Estimated by a model fitted to DFT

Q: What does surrogate r²SCAN+rVV10 give for R-3m Ba3P2O8(0001) on R-3m Sr3V2O8(0001)?
A: The work of separation is 1.44 J/m².